Neural-network predictions for known or invented materials:

When Ca2ZrTiSi2O10 in P-1 is calculated with ML-r²SCAN, the phonon contribution to the Helmholtz free energy (T = 100 K) is 78.6 meV per atom.
When Lu3Bi5O12 (lutetium bismuth oxide) in No. 217 is calculated with ML-r²SCAN, the phonon contribution to the Helmholtz free energy (T = 100 K) is 48.3 meV per atom.